Approximate values from a learned model (not calculations):

Within ML-r²SCAN+rVV10, CsSmMnSe₃ [Cmcm] is found to have a mean electron effective mass of 2.21 m_e.
Within ML-r²SCAN+rVV10, LiPaCl₆ [Immm] is found to have a mean electron effective mass of 23.1 m_e.
Rb₂TcI₄Br₂ [C2/m] was studied in ML-r²SCAN+rVV10, where its mean electron effective mass equals 3.3 m_e.
Within ML-DFT-r2SCAN, Ca₆Zr₇Tc(BO₃)₁₄ [R-3] is found to have a mean electron effective mass of 19.1 m_e.
Pb₃PtMn₂O₉ [Pm] was studied in ML-DFT-r2SCAN, where its mean electron effective mass equals 1.02 m_e.
HgCd₂BeTe₄ [P-42m] was studied in ML-r²SCAN+rVV10, where its mean electron effective mass equals 0.112 m_e.
Within ML-r²SCAN+rVV10, BaAgPS₄ [I-4] is found to have a mean electron effective mass of 1.75 m_e.
TlPuV₂O₈ [P6₃mc] was studied in ML-DFT-r2SCAN, where its mean electron effective mass equals 18.5 m_e.
CeS₃ [Cmcm] was studied in ML-r²SCAN+rVV10, where its mean electron effective mass equals 22.9 m_e.
Ge10H14MnN4O8 [P-1] was studied in ML-r²SCAN+rVV10, where its mean electron effective mass equals 0.90 m_e.
Within ML-r²SCAN+U, ScV3O9 [P-1] is found to have a mean electron effective mass of 2.9 m_e.
Within ML-r²SCAN+rVV10, CuSnO₃ [Pm] is found to have a mean electron effective mass of 1.30 m_e.
NaCrP2S7 [C2] was studied in ML-DFT-r2SCAN, where its mean electron effective mass equals 5.0 m_e.
Within ML-DFT-r2SCAN, GaNb₃N₆ [Amm2] is found to have a mean electron effective mass of 0.61 m_e.
RbCuHfSe₃ [P2₁/m] was studied in ML-DFT-r2SCAN, where its mean electron effective mass equals 0.67 m_e.
Within ML-DFT-r2SCAN, TlPd(SO4)2 [P-1] is found to have a mean electron effective mass of 7.7 m_e.
Within ML-DFT-r2SCAN, Na₂OsF₆ [P-31m] is found to have a mean electron effective mass of 38 m_e.
Within ML-DFT-r2SCAN, Y₂CuInS₄ [Cmcm] is found to have a mean electron effective mass of 0.70 m_e.
CdTa2O6 [P4bm] was studied in ML-HSE06 with spin-orbit coupling where it matters, over all directions, where its mean electron effective mass equals 1.09 m_e.
K₂SeI₄Cl₂ [I4/mmm] was studied in ML-r²SCAN+rVV10, where its mean electron effective mass equals 0.33 m_e.
Ba₄MgNi₄O₇ [C2/m] was studied in ML-DFT-r2SCAN, where its mean electron effective mass equals 4.4 m_e.
Ni₃V₂O₈ [Pmna] was studied in ML-r²SCAN+U, where its mean electron effective mass equals 7.1 m_e.
Within ML-DFT-r2SCAN, ZrNiGe [F-43m] is found to have a mean electron effective mass of 0.70 m_e.
ZrBe5SnBN7 [P4mm] was studied in ML-DFT-r2SCAN, where its mean electron effective mass equals 0.52 m_e.